Formula & Space group & Functional & Remark & Result \\
\hline
Pb3Fe9O16 & Pm & ML-r2SCAN+U & - & estimated band gap 1.69 eV \\
Al0.125Ga0.875As0.4375Sb0.5625/Cd0.125Mg0.875S0.9375Se0.0625 on In0.25Al0.75As(001) & - & ML-HSE06 + spin-orbit coupling & this method failed a lab check & Ev(Al0.125Ga0.875As0.4375Sb0.5625) - Ev(Cd0.125Mg0.875S0.9375Se0.0625) 2.54 eV \\